| formula | symmetry | functional | remark | result |
|---|---|---|---|---|
| tetragonal SnBa$_{2}$Sb$_{2}$P$_{2}$O$_{14}$ | P4$_{2}$/mnm | ML-r2SCAN+rVV10 | - | m$_{e}$* 0.48 m₀ |
| tetragonal Ti$_{3}$Ge(150) surface | P4$_{2}$/n | ML-DFT (r2SCAN) | - | specific surface energy 1.97 J/m^2 |
| monolayer Bi2Se3 on Mo(100) | - | ML-r2SCAN+rVV10 | - | unrelaxed work of adhesion 5.15 J/m^2 |
| Re (10$\bar{1}$0)–single-layer BiOCl interface | - | ML-r2SCAN+rVV10 with HSE06 band edges | this method failed a lab check | Schottky barrier to the conduction band -0.33 eV |
| orthorhombic AlMoSi | Cmcm | ML-DFT (r2SCAN) | - | estimated VBM–CBM gap 0.00 eV |
| orthorhombic Ga$_{3}$Zn$_{3}$NbHf | Pmmm | ML-DFT (r2SCAN) | - | plasma energy 4.65 eV |
| rhombohedral Au$_{3}$Ag$_{5}$Cd$_{2}$ZnTh | R$\bar{3}$m | ML-DFT (r2SCAN) | - | estimated VBM–CBM gap 0.00 eV |
| tetragonal Ag$_{2}$NiCO$_{7}$P | P4/mmm | ML-r2SCAN+U | - | estimated VBM–CBM gap 0.08 eV |
| amorphous Sc0.7Ca0.3O1.35 on monolayer MoSe2 | - | ML-r2SCAN with hybrid band edges | a learned potential made the glass; this method failed a lab check | conduction band discontinuity (barrier for electrons) 2.92 eV |
| LaP (100)/InAs (100) heterojunction | - | ML-r2SCAN+rVV10 with HSE06 band edges | - | valence band offset of the film with respect to the substrate -0.02 eV |
| orthorhombic ZnCuKF$_{6}$ | Imma | ML-hybrid DFT (HSE06) | - | estimated VBM–CBM gap 2.76 eV |
| monoclinic Rb₂LiSbS₄ | P2/m | ML-r2SCAN+rVV10 | - | m$_{e}$* 0.53 m₀ |